Within ML-r2SCAN+rVV10, C15H11ClB4 (P-1, triclinic) is found to have a m_e* of 5.1 m0.
Within ML-DFT (r2SCAN), K2SrPbO4 (P2/m) is found to have a m_e* of 0.43 m0.
Within ML-r2SCAN+U, WSb3V6O24 (R3, rhombohedral) is found to have a m_e* of 2.00 m0.
ZnAgAs2O6F8 (P-3) was studied in ML-r2SCAN+rVV10, where its m_e* equals 10.5 m0.
Within ML-r2SCAN+rVV10, Ga3InBa8Te4Se10 (P-1, triclinic) is found to have a m_e* of 0.94 m0.
Rb3Cd2F7 (I4/mmm) was studied in ML-r2SCAN+rVV10, where its m_e* equals 0.54 m0.
uklonskovite (NaMg(SO4)F·2H2O) was studied in ML-DFT (r2SCAN), where its m_e* equals 0.53 m0.
Within ML-r2SCAN+rVV10, Rb5Pa3Mn2As2P6 (C2/m) is found to have a m_e* of 4.2 m0.